Estimates for ideal, clean interfaces

At the estimated r²SCAN+rVV10 level, C2/m TiO(20-1) on Pm-3m LaCd(110) shows a work of separation per unit area of 1.75 J/m².

At the estimated r²SCAN+rVV10 level, R-3m Bi2Se3(0001) on F-43m AlAs(111)B shows a work of separation per unit area of 0.34 J/m².

At the estimated r²SCAN+rVV10 level, FeAl3Si2(100) [Pbcn] on PdAs2(100) [Pa-3] shows a work of separation per unit area of 1.67 J/m².

At the estimated r²SCAN+rVV10 level, TaS2(0001) [P6_3/mmc] on Te(10-10) [P3_121] (remark: this method failed a lab check: work of separation) shows a work of separation per unit area of 0.38 J/m².

According to estimated r²SCAN+rVV10, ScSi(001) [Cmcm] on TbMg(100) [Pm-3m] has a work of separation per unit area of 2.31 J/m².

According to estimated r²SCAN+rVV10, ScB2(10-11) [P6/mmm] on HfMo2(111) [Fd-3m] has a work of separation per unit area of 4.59 J/m².

According to estimated r²SCAN+rVV10, Sc3InN(100) [Pm-3m] on Te2SO7(010) [Pmn2_1] (remark: this method failed a lab check: work of separation) has a work of separation per unit area of 1.46 J/m².

According to estimated r²SCAN+rVV10, K3P(10-10) [P6_3/mmc] on Ge2ON2(100) [Cmc2_1] has a work of separation per unit area of 2.1 J/m².

At the estimated r²SCAN+rVV10 level, I4/mmm NbGa3(001) on I-4 ZnGa2S4(100) (remark: this method failed a lab check: work of separation) shows a work of separation per unit area of 1.11 J/m².

According to estimated r²SCAN+rVV10, LaMg(111) [Pm-3m] on BeO(11-20) [P6_3mc] (remark: this method failed a lab check: work of separation) has a work of separation per unit area of 0.84 J/m².

According to estimated r²SCAN+rVV10, LuMg(110) [Pm-3m] on Y3Ge5(010) [Fdd2] has a work of separation per unit area of 2.09 J/m².

At the estimated r²SCAN+rVV10 level, FeCo(110) [Pm-3m] on PbS(110) [Fm-3m] (remark: this method failed a lab check: work of separation) shows a work of separation per unit area of 1.84 J/m².

According to estimated r²SCAN+rVV10, Al(110) [Fm-3m] on Cu15Si4(110) [I-43d] has a work of separation per unit area of 2.94 J/m².

According to estimated r²SCAN+rVV10, ScB2(10-11) [P6/mmm] on Hf5Te4(110) [I4/m] has a work of separation per unit area of 1.62 J/m².

According to estimated r²SCAN+rVV10, P63/mmc Ti(10-11) on I41md TaAs(103) has a work of separation per unit area of 3.97 J/m².

According to estimated r²SCAN+rVV10, HfS2(0001) [P-3m1] on GaSe(0001) [P-6m2] has a work of separation per unit area of 0.29 J/m².